Mg2AtF3 in R-3m, #166, V_F defect | ML-r2SCAN+rVV10 with HSE06 band edges (remark: further charges may be stable) | (0/+) charge transition level above the VBM 2.28 eV
α-diterbium trisulfide, Cl_S defect | ML-DD-RSH-CAM (remark: further charges may be stable; 4f levels left out) | (0/+) charge transition level above the VBM 1.42 eV